Estimated by a model fitted to DFT

C2/c Ba2ZnO3(001) on Pnma LaYO3(100); ML-r2SCAN+rVV10; ideal work of separation: 1.37 J m⁻²
HfRu(111) [Pm3̄m]/RbDyO₂(0001) [R3̄m] interface; ML-r2SCAN+rVV10 (remark: this method failed a lab check: work of separation); ideal work of separation: 0.43 J m⁻²
CdTe(100) [F4̄3m]/HgI₂(001) [P4₂/nmc] interface; ML-r2SCAN+rVV10; ideal work of separation: 0.27 J m⁻²
ScRh₃(111) [Pm3̄m]/Ta(110) [Im3̄m] interface; ML-r2SCAN+rVV10; ideal work of separation: 5.13 J m⁻²
HfN(100) [Fm3̄m]/Ag₂GeO₃(001) [P2₁2₁2₁] interface; ML-r2SCAN+rVV10 (remark: this method failed a lab check: work of separation); ideal work of separation: 2.43 J m⁻²
Bi(0001)/AlF₃(101̄0) interface; ML-r2SCAN+rVV10 (remark: this method failed a lab check: a work of adhesion's change between two substrates); ideal work of separation: 0.17 J m⁻²
Ru(0001) on KBr(001) (rock salt structure); ML-r2SCAN+rVV10 (remark: this method failed a lab check: a work of adhesion's change between two substrates); ideal work of separation: 0.59 J m⁻²
MoC(101̄0) [P6̄m2]/PtGeSe(010) [Pca2₁] interface; ML-r2SCAN+rVV10 (remark: this method failed a lab check: work of separation); ideal work of separation: 1.38 J m⁻²
BaSnO₃(110) [Pm3̄m]/CaNb₂O₄(100) [Pbcm] interface; ML-r2SCAN+rVV10; ideal work of separation: 1.86 J m⁻²
LaNi₂(100) [Fd3̄m]/ZrSi₂(001) [Cmcm] interface; ML-r2SCAN+rVV10; ideal work of separation: 2.99 J m⁻²
P3121 BaZnO2(0001) on Pnma LaInO3(110); ML-r2SCAN+rVV10; ideal work of separation: 2.03 J m⁻²
Sr₂Nb₅O₉(001) [P4/mmm]/CuSbS₂(001) [Pnma] interface; ML-r2SCAN+rVV10 (remark: this method failed a lab check: work of separation); ideal work of separation: 1.25 J m⁻²